# Predictions of a model fitted to DFT for real and hypothetical materials (not first-principles results)

Calculations on a dilute Ge impurity in magnesium metal (Mg) (P6₃/mmc) with ML-DFT-r2SCAN yield an enthalpy of solution from the pure element of -0.24 eV.
Calculations on a dilute Ag impurity in body-centered cubic tantalum metal with ML-DFT-r2SCAN yield an enthalpy of solution from the pure element of 1.00 eV.